Machine-learning estimates, not calculations

1. ZrSiO4 (I41/amd), N on O's site next to N on O's site: ML-estimated HSE06 binding energy (positive if they attract) (N_O(0) + N_O(+1) → N_O–N_O(+1)) 2.34 eV
2. diamond-cubic germanium (Fd$\bar{3}$m, cubic), diffusion of Ge-site P via Ge vacancies, 2- charge state: ML-predicted r2SCAN migration barrier 1.19 eV